Estimates for ideal, clean interfaces

Y5Si3(0001) [P6_3/mcm] grown on TiGe2(001) [Fddd]
functional: ML-r2SCAN+rVV10
work of separation: 2.28 J/m²

Fm-3m GeTe(100) on Pnma LaAsTe(101)
functional: ML-r2SCAN+rVV10
work of separation: 0.52 J/m²

Tc(10-10) [P6_3/mmc] grown on RuAl2(111) [Fddd]
functional: ML-r2SCAN+rVV10
remark: this method failed a lab check: work of separation
work of separation: 3.96 J/m²

I41md TaAs(001) on I-4 Cu2ZnSnS4(001)
functional: ML-r2SCAN+rVV10
remark: this method failed a lab check: work of separation
work of separation: 3.25 J/m²

RbDyO2(0001) [R-3m] grown on ZnSe2(110) [Pa-3]
functional: ML-r2SCAN+rVV10
work of separation: 0.44 J/m²

Ni2In3(01-11) [P-3m1] grown on BaSnO3(110) [Pm-3m]
functional: ML-r2SCAN+rVV10
remark: this method failed a lab check: work of separation
work of separation: 1.24 J/m²

InBi(001) [P4/nmm] grown on InSe(0001) [P6_3/mmc]
functional: ML-r2SCAN+rVV10
remark: this method failed a lab check: work of separation
work of separation: 0.24 J/m²

MgO(100) [Fm-3m] grown on CuCrO2(1-102) [R-3m]
functional: ML-r2SCAN+rVV10
work of separation: 1.71 J/m²

P-6m2 MoC(11-20) on P3121 AlAsO4(10-12)
functional: ML-r2SCAN+rVV10
remark: this method failed a lab check: work of separation
work of separation: 2.72 J/m²

Fm-3m NbN(100) on Pnma GaO2H(100)
functional: ML-r2SCAN+rVV10
remark: this method failed a lab check: work of separation
work of separation: 0.91 J/m²

HoHg(110) [Pm-3m] grown on AgBr(100) [Fm-3m]
functional: ML-r2SCAN+rVV10
remark: this method failed a lab check: work of separation
work of separation: 1.58 J/m²

Au(001) on O-ended PdCoO2(0001) (delafossite structure)
functional: ML-r2SCAN+rVV10
remark: this method has passed no lab check, and failed one on pairs that react
work of separation: 1.95 J/m²

AlAs(100) [F-43m] grown on LaOBr(001) [P4/nmm]
functional: ML-r2SCAN+rVV10
work of separation: 0.51 J/m²

Ta2C(0001) covered by Be(0001)
functional: ML-r2SCAN+rVV10
remark: this method has passed no lab check, and failed one on pairs that react
work of separation: 4.64 J/m²

InTaO4(010) covered by Ir(001)
functional: ML-r2SCAN+rVV10
remark: this method failed a lab check: a work of adhesion's change between two substrates
work of separation: 1.69 J/m²

LaMg3(110) [Fm-3m] grown on Ba3GeO(010) [Pnma]
functional: ML-r2SCAN+rVV10
remark: this method failed a lab check: work of separation
work of separation: 1.13 J/m²